Machine-learning estimates, not calculations

Crystal & Symmetry & System & Functional & Result \\
\hline
4H-SiC & P63mc & Cl on C's site next to N on C's site & surrogate DFT-HSE06 & pair binding energy (positive means attraction) for Cl$_\text{C}^{-1}$ + N$_\text{C}^{+1}$ + e⁻ → (Cl$_\text{C}$-N$_\text{C}$)$^{-1}$ 0.82 eV \\
alpha-aluminum(III) oxide & R-3c & Nb$_\text{Al}$–Be$_\text{Al}$ complex & ML-estimated DFT-HSE06 & pair binding energy (positive means attraction) for n-type limit, E$_{F}$ = E$_{c}$ -0.49 eV \\
orthorhombic hafnium(IV) oxide & Pca2$_{1}$ & Cu$_\text{Hf}$–Al$_\text{Hf}$ complex & ML-estimated DFT-HSE06 & pair binding energy (positive means attraction) for Al$_\text{Hf}^{-1}$ + Cu$_\text{Hf}^{-1}$ → (Al$_\text{Hf}$-Cu$_\text{Hf}$)$^{-2}$ 0.65 eV \\
c-elemental silicon & - & Ge$_\text{Si}$–Ag$_\text{Si}$ complex & ML-DFT-HSE06 & pair binding energy (positive means attraction) for Ag$_\text{Si}^{0}$ + Ge$_\text{Si}^{0}$ → (Ag$_\text{Si}$-Ge$_\text{Si}$)$^{0}$ 0.11 eV \\
zinc-blende gallium monoarsenide & - & Te$_\text{As}$–Ca$_\text{Ga}$ complex & ML-estimated DFT-HSE06 & pair binding energy (positive means attraction) for E$_{F}$ = E$_{v}$ + E$_{g}$/2 0.43 eV \\
c-boron nitride & - & W$_\text{B}$–S$_\text{N}$ complex & ML-DFT-HSE06 & pair binding energy (positive means attraction) for S$_\text{N}^{+1}$ + W$_\text{B}^{+3}$ → (S$_\text{N}$-W$_\text{B}$)$^{+4}$ -2.38 eV \\
beta-gallium sesquioxide & - & F$_\text{i}$–Zn$_\text{Ga}$ complex & ML-estimated DFT-HSE06 & pair binding energy (positive means attraction) for n-type limit, E$_{F}$ = E$_{c}$ -0.21 eV \\
monoclinic zirconium(IV) oxide & P2$_{1}$/c & Cl$_\text{O}$–B$_\text{Zr}$ complex & ML-DFT-HSE06 & pair binding energy (positive means attraction) for n-type limit, E$_{F}$ = E$_{c}$ 1.94 eV \\
wurtzite gallium mononitride & P6$_{3}$mc & Zr$_\text{Ga}$–As$_\text{N}$ complex & surrogate DFT-HSE06 & pair binding energy (positive means attraction) for E$_{F}$ = E$_{v}$ + E$_{g}$/2 -0.14 eV \\
anatase titanium(IV) oxide & - & H$_\text{i}$–P$_\text{Ti}$ complex & surrogate DFT-HSE06 & pair binding energy (positive means attraction) for E$_{F}$ = E$_{v}$ + E$_{g}$/2 0.23 eV \\
germanium-I & - & Ni$_\text{i}$–Zn$_\text{Ge}$ complex & ML-predicted DFT-HSE06 & pair binding energy (positive means attraction) for Zn$_\text{Ge}^{-2}$ + Ni$_\text{i}^{0}$ + h⁺ → (Zn$_\text{Ge}$-Ni$_\text{i}$)$^{-1}$ 0.69 eV \\
3C-gallium monophosphide & - & Hf$_\text{Ga}$–Be$_\text{Ga}$ complex & estimated DFT-HSE06 & pair binding energy (positive means attraction) for p-type limit, E$_{F}$ = E$_{v}$ 0.4 eV \\